Estimates for ideal, clean interfaces

Ni(111) on ThO2(110) (fluorite structure) by surrogate r2SCAN+rVV10 (remark: this method failed a lab check: a work of adhesion's change between two substrates) -> work of interfacial separation per unit area 1.3 J/m^2
P21/m HfSe3(10-1) on Fd-3m C(110) by surrogate r2SCAN+rVV10 -> interface separation energy 1.6 J/m^2
BaMoO3(111) [Pm-3m] with an YZn(111) [Pm-3m] overlayer by surrogate r2SCAN+rVV10 -> interface separation energy 2.9 J/m^2
InP(110) [F-43m] with a LaMg2(100) [Fd-3m] overlayer by surrogate r2SCAN+rVV10 (remark: this method failed a lab check: work of separation) -> interface separation energy 2.4 J/m^2
CaI2(0001) [P-3m1] with a ScRh3(100) [Pm-3m] overlayer by surrogate r2SCAN+rVV10 (remark: this method failed a lab check: work of separation) -> interface separation energy 0.6 J/m^2
CuAu3(100) [Pm-3m] with a PaAs2(001) [P4/nmm] overlayer by surrogate r2SCAN+rVV10 -> interface separation energy 2.1 J/m^2
TiNb3O6(10-11) [R-3] with a NiSb(10-10) [P6_3/mmc] overlayer by surrogate r2SCAN+rVV10 (remark: this method failed a lab check: work of separation) -> interface separation energy 0.6 J/m^2
PtIn2(110) [Fm-3m] with a LaCuO3(10-14) [R-3c] overlayer by surrogate r2SCAN+rVV10 -> interface separation energy 2 J/m^2
Hf5Te4(100) [I4/m] with a Cu2SnTe3(121) [Imm2] overlayer by surrogate r2SCAN+rVV10 -> interface separation energy 1.1 J/m^2
Cmcm Hf3AlN(001) on Fm-3m MgO(100) by surrogate r2SCAN+rVV10 (remark: this method failed a lab check: work of separation) -> interface separation energy 0.9 J/m^2
Pm-3n Cr3Si(110) on Fm-3m TiC(100) by surrogate r2SCAN+rVV10 -> interface separation energy 4.2 J/m^2
ZnSe(110) [F-43m] with a PrCd(110) [Pm-3m] overlayer by surrogate r2SCAN+rVV10 (remark: this method failed a lab check: work of separation) -> interface separation energy 1.7 J/m^2
RbLaS2(0001) [R-3m] with a MoO2(10-1) [P2_1/c] overlayer by surrogate r2SCAN+rVV10 (remark: this method failed a lab check: work of separation) -> interface separation energy 0.3 J/m^2
P63/mmc Co(0001) on P4/mmm MnPd(110) by surrogate r2SCAN+rVV10 -> interface separation energy 3.8 J/m^2
Nb3Au(110) [Pm-3n] with a BaPd(010) [Cmcm] overlayer by surrogate r2SCAN+rVV10 -> interface separation energy 1.7 J/m^2
VB(010) [Cmcm] with an AuZn(100) [Pm-3m] overlayer by surrogate r2SCAN+rVV10 -> interface separation energy 3.5 J/m^2
CrO2(110) [P4_2/mnm] with a FeAl3Si2(001) [Pbcn] overlayer by surrogate r2SCAN+rVV10 -> interface separation energy 3.5 J/m^2
I4/mmm TiH2(101) on Pm-3m TaIr3(100) by surrogate r2SCAN+rVV10 -> interface separation energy 4.4 J/m^2
I4/mcm Mo5Ge3(110) on Pnma CoB(110) by surrogate r2SCAN+rVV10 -> interface separation energy 4.3 J/m^2
P63/mmc Nb2GaC(0001) on P63/mcm Sc5Si3(0001) by surrogate r2SCAN+rVV10 -> interface separation energy 4.2 J/m^2
P63/mmc Ti2InN(0001) on Pm-3m CoAl(110) by surrogate r2SCAN+rVV10 -> interface separation energy 4.9 J/m^2
YAg(111) [Pm-3m] with a NiAs(10-10) [P6_3/mmc] overlayer by surrogate r2SCAN+rVV10 -> interface separation energy 3.1 J/m^2
YIr2(111) [Fd-3m] with a TbHg(111) [Pm-3m] overlayer by surrogate r2SCAN+rVV10 -> interface separation energy 4.3 J/m^2
Pb(001) on Ta2B(101) (CuAl2 structure) by surrogate r2SCAN+rVV10 (remark: this method has passed no lab check, and failed one on pairs that react) -> work of interfacial separation per unit area 2.2 J/m^2